Values estimated by a neural network

When aluminium tantalate (AlTaO4) [P-1, no. 2] is calculated with ML-DFT (r2SCAN), the formation enthalpy is -3.2 eV per atom. When Ba9Cu8Ag6Sn6Au3 [P42/nnm] is calculated with ML-DFT (r2SCAN), the formation enthalpy is -0.4 eV per atom. We ran ML-DFT (r2SCAN) on K2CuH2F8 [Amm2] and found that its formation enthalpy is -2.0 eV per atom. We ran ML-hybrid DFT (HSE06) on gallium borate (GaBO3) [C2/c, no. 15] and found that its formation enthalpy is -2.2 eV per atom.